Learned estimates of DFT results for materials that may not exist (not simulated directly):

Calculations on Ag2Ga2STe3 in #5 with ML-r2SCAN+rVV10 and r2SCAN yield a highest piezoelectric harvester figure of merit of 0.5 GPa.

With ML-r2SCAN+rVV10 and r2SCAN, we obtain for AlAs3GaIn in #44 a highest piezoelectric harvester figure of merit of 0.1 GPa.

With ML-r²SCAN, we obtain for As4CaGa4O in #160 a highest piezoelectric harvester figure of merit of 0.8 GPa.

With ML-r²SCAN, we obtain for Mg4BeS5 in I-4m2 a highest piezoelectric harvester figure of merit of 1.2 GPa.